compound & symmetry & method & static dielectric constant \\
\hline
Ca3(AlO3)As & P63/mmc & ML-r²SCAN & 14 \\
YAgW2O8 & P2/c & ML-r²SCAN & 15 \\
monoclinic Sr2Y2Se5 & P21/m, no. 11 & ML-r2SCAN and r2SCAN+rVV10 & 13 \\
SrMnGeO4 & Pnma & ML-r2SCAN+U and HSE06 & 9 \\
C12H8CdN8S2 & P-1 & ML-r²SCAN & 4.6 \\
tetragonal Ba2MnSi2O7 & P-421m, no. 113 & ML-r2SCAN+U and HSE06 & 8 \\
monoclinic Cs2BaSr2Sb4S10 & P21/c, no. 14 & ML-r2SCAN and r2SCAN+rVV10 & 15 \\
AgSr2InTe4 & I-42m & ML-r2SCAN and r2SCAN+rVV10 & 14 \\
orthorhombic Ca3GaSb3 & Cmce, no. 64 & ML-r2SCAN+rVV10 & 19 \\
triclinic Ba2Pa3SbO12 & P1, no. 1 & ML-r2SCAN+rVV10 & 19 \\
monoclinic Mn2(CN2)Cl2 & C2/m, no. 12 & ML-r²SCAN & 8 \\
trigonal MnI2 & P-3m1, no. 164 & ML-r2SCAN+U+rVV10 and HSE06 & 8 \\
monoclinic ZnMo2O7 & C2, no. 5 & ML-r²SCAN & 10 \\
monoclinic Ba8Te3S4O2 & P2, no. 3 & ML-r2SCAN and r2SCAN+rVV10 & 14 \\
LiMg12Ni4TcO18 & P4/nmm & ML-r2SCAN+U and HSE06 & 12 \\
tetragonal Al2TeSe4 & I4/m, no. 87 & ML-r2SCAN and r2SCAN+rVV10 & 17 \\
CaTi3O7 & P21/m & ML-r2SCANh & 29 \\
Ca2Sc4Te3Se4S & C2 & ML-r2SCAN and r2SCAN+rVV10 & 19 \\
ScCrCl6 & P-31c & ML-r2SCAN+U, with HSE06's ε∞ & 5.8 \\
trigonal NaPrMg6Zn2Cd2S12 & P-3m1, no. 164 & ML-r2SCAN and r2SCAN+rVV10 & 13 \\
rhombohedral ordered Sr1.5Ca1.5Al3N5 & R3m, no. 160 & ML-r²SCAN & 15 \\
tetragonal Ag2ScGaSe4 & I-4, no. 82 & ML-r²SCAN & 10 \\
triclinic Yb2LuW3O12F3 & P-1, no. 2 & ML-r2SCAN and HSE06 & 12 \\
BaSeF & P-1 & ML-r2SCAN and HSE06 & 10 \\